Machine-learning estimates (not simulated directly):

ML-r2SCAN run on Al3Ge3Ni [R3m, #160] finished: mean sound speed = 3.50 km/s
ML-r2SCAN run on CoIn3Nb14Ni6 [Amm2, #38] finished: mean sound speed = 3.15 km/s